Estimates from a network trained on simulations for real and hypothetical materials.

Mg2PdNi (#65) by ML-r2SCAN => solar energy absorption of an opaque layer 31.9 %
Ca3Mg2Al4 (#12) by ML-r2SCAN => solar energy absorption of an opaque layer 37.7 %
Zr6GeAs2Se3 (C2/m) by ML-r2SCAN => solar energy absorption of an opaque layer 48.8 %
Zr2Pt2Ba (#127) by ML-r2SCAN => solar energy absorption of an opaque layer 45.5 %
Ba2Rh5Mo4 (#69) by ML-r2SCAN => solar energy absorption of an opaque layer 39.6 %
NiSb7Pt2 (#229) by ML-r2SCAN => solar energy absorption of an opaque layer 38.4 %
Y3ZrIn44 (#123) by ML-r2SCAN => solar energy absorption of an opaque layer 17.6 %
Sc3AuGa3Mg2 (#12) by ML-r2SCAN => solar energy absorption of an opaque layer 43.7 %
Zr2Ni2Co4B (#139) by ML-r2SCAN => solar energy absorption of an opaque layer 42.5 %
CdAlZn2 (P4/mmm) by ML-r2SCAN => solar energy absorption of an opaque layer 11.3 %
Sr6In3Sn14Au7 (#115) by ML-r2SCAN => solar energy absorption of an opaque layer 39.9 %
MgSrCuSi (R3m) by ML-r2SCAN+rVV10 => solar energy absorption of an opaque layer 51.7 %